Estimated by a model fitted to DFT

Crystal, Theory, Remark, Work of separation [J/m²]
cubic neodymium monoselenide (100)/anti-ThCr2Si2-type Gd2BiO2(001), ML-r²SCAN+rVV10, -, 1.8
hexagonal Mn5Ge3(10-10)/hexagonal Nb3Se4(10-10), ML-r²SCAN+rVV10, -, 1.4
orthorhombic Pd7Se4(010)/orthorhombic IrGe(001), ML-r²SCAN+rVV10, -, 2.5
rhombohedral KErS2(10-14)/hexagonal SrAgP(0001), ML-r²SCAN+rVV10, -, 0.9
tetragonal AgLaOS(001)/orthorhombic barium metaplumbate (100), ML-r²SCAN+rVV10, -, 1
cubic dysprosium dihydride (110)/η′-Cu6Sn5(100), ML-r²SCAN+rVV10, -, 1.6
monoclinic tantalum ditelluride (20-1)/rhombohedral neodymium aluminate (0001), ML-r²SCAN+rVV10, this method failed a lab check: work of separation, 0.4
interface between rhodium(001) and tungsten dioxide (111), ML-r²SCAN+rVV10, "this method has passed no lab check, and failed one on pairs that react", 2.4
rhombohedral LaCuO3(11-20)/perovskite gadolinium scandate (100), ML-r²SCAN+rVV10, this method failed a lab check: work of separation, 3.2
rhombohedral aluminum fluoride (11-20)/cubic rubidium hexachlorostannate (110), ML-r²SCAN+rVV10, -, 0.6
cubic BaNbO3(100)/cubic MgAg(100), ML-r²SCAN+rVV10, -, 1.2
cubic ScPt(110)/fcc nickel(111), ML-r²SCAN+rVV10, -, 3.6
Ga(010) on VC(001) (rock salt structure), ML-r²SCAN+rVV10, "this method has passed no lab check, and failed one on pairs that react", 1.5
interface between iridium(001) and zinc metatitanate (10−14), ML-r²SCAN+rVV10, this method failed a lab check: a work of adhesion's change between two substrates, 1.5
Pm-3m MgAg(100) on Pnma Ir2Si(001), ML-r²SCAN+rVV10, -, 3
fcc copper(111)/tetragonal copper gallium sulfide (110), ML-r²SCAN+rVV10, this method failed a lab check: work of separation, 1.4
hexagonal tungsten mononitride (0001)/rhombohedral molybdenum diboride (10-11), ML-r²SCAN+rVV10, -, 5.8
α-V3S(110)/hexagonal cadmium(0001), ML-r²SCAN+rVV10, -, 1.6
orthorhombic Ru4Si3(001)/tantalum nitride (11-20) (P-6m2), ML-r²SCAN+rVV10, -, 3.7
Fd-3m PrPt2(100) on Fd-3m MgAl2O4(100), ML-r²SCAN+rVV10, this method failed a lab check: work of separation, 2.9
monoclinic titanium monoxide (20-1)/B2 HoRh(110), ML-r²SCAN+rVV10, -, 2.5
fluorite-type nickel disilicide (110)/cubic PtSn2(111), ML-r²SCAN+rVV10, -, 1.3
hexagonal Ti2AlC(0001)/tetragonal thulium oxyiodide (001), ML-r²SCAN+rVV10, this method failed a lab check: work of separation, 1.1
cubic LaPt2(100)/orthorhombic scandium digermanide (001), ML-r²SCAN+rVV10, -, 2.4
rhombohedral boron(10-11)/cubic barium fluoride (111), ML-r²SCAN+rVV10, -, 1.6
P-3m1 Sc2C(01-11) on Pmmn RuB2(110), ML-r²SCAN+rVV10, -, 4.1
Fd-3m CoCr2O4(100) on P63mc InN(11-20), ML-r²SCAN+rVV10, -, 2.9
P63/mmc Ru(10-10) on C2/m TiO(201), ML-r²SCAN+rVV10, -, 4.1
C15 YPt2(110)/tetragonal HgCdTe2(100) [zincblende (110)], ML-r²SCAN+rVV10, this method failed a lab check: work of separation, 1.8
hexagonal molybdenum monocarbide (10-10)/δ-NbN(100), ML-r²SCAN+rVV10, -, 4
orthorhombic Ru5Si3(010)/fcc lead(111), ML-r²SCAN+rVV10, -, 2.1
orthorhombic Y4C5(010)/hexagonal YGa2(0001), ML-r²SCAN+rVV10, -, 2.7